Compound & Theory & Remark & W$_{sep}$ [J/m^2] \\
\hline
Ag(001)/orthorhombic perovskite-type NaTaO$_3$(120) interface & ML-r²SCAN+rVV10 & this method failed a lab check & 0.49 \\